| Formula | Space group | Method | Result |
|---|---|---|---|
| SnK4SiSe6 | P1, no. 1 | ML-r2SCAN+rVV10 | hole effective mass m_p* 3.9 m_e |
| SnMg5K2O8 | R-3m, no. 166 | ML-r2SCAN+rVV10 | hole effective mass m_p* 2.60 m_e |
| PbNa6Br8 | Fm-3m, no. 225 | ML-r2SCAN+rVV10 | hole effective mass m_p* 2.11 m_e |
| Ca8As2S5 | C2/m | ML-HSE06 with spin-orbit coupling where it matters, averaged at 300 K, over all directions | average hole effective mass (HSE06) 0.68 m_e |
| HLiGd2O4 | Cmcm | ML-r2SCAN | hole effective mass m_p* 3.7 m_e |
| Cr8Fe3CaO16 | P-4m2, no. 115 | ML-r2SCAN+U | hole effective mass m_p* 18.8 m_e |
| CdIn6As4Se4 | I-4m2 | ML-r2SCAN+rVV10 | hole effective mass m_p* 0.54 m_e |
| PtKH | C2/m, no. 12 | ML-r2SCAN | hole effective mass m_p* 1.49 m_e |
| Ir2SrAs2 | P3_221, no. 154 | ML-r2SCAN+rVV10 | hole effective mass m_p* 0.67 m_e |
| ZnP | Pbca, no. 61 | ML-r2SCAN | hole effective mass m_p* 0.37 m_e |
| AuNaH2 | R-3m, no. 166 | ML-r2SCAN | hole effective mass m_p* 0.71 m_e |
| C14H7ClN4O5 | P-1, no. 2 | ML-r2SCAN+rVV10 | hole effective mass m_p* 7.2 m_e |
| CeLaO2S | P3m1, no. 156 | ML-r2SCAN | hole effective mass m_p* 34 m_e |
| AlNaRb2B4O9 | P2_1/m, no. 11 | ML-r2SCAN | hole effective mass m_p* 9.8 m_e |
| BaBi6O4(AsO4)4 | P-1 | ML-r2SCAN | hole effective mass m_p* 6.4 m_e |
| Sr2SiSe4 | Pnma, no. 62 | ML-r2SCAN+rVV10 | hole effective mass m_p* 1.49 m_e |
| C10H18N2O7 | Pc, no. 7 | ML-r2SCAN+rVV10 | hole effective mass m_p* 10.2 m_e |
| NpYS4 | C2/m, no. 12 | ML-r2SCAN+rVV10 | hole effective mass m_p* 1.96 m_e |
| RuMgNa2H6 | Fm-3m, no. 225 | ML-r2SCAN | hole effective mass m_p* 9.9 m_e |
| Mg2Na3H7 | P1, no. 1 | ML-r2SCAN | hole effective mass m_p* 1.70 m_e |
| C2H4CdN8O2 | P-1, no. 2 | ML-r2SCAN+rVV10 | hole effective mass m_p* 6.3 m_e |
| Lu3YO12 | P2_1, no. 4 | ML-r2SCAN | hole effective mass m_p* 4.1 m_e |
| Na3Sc2NpS6 | C2/m | ML-r2SCAN | hole effective mass m_p* 9.5 m_e |
| CaNiGe2O6 | C2/c | ML-r2SCAN+U | hole effective mass m_p* 6.4 m_e |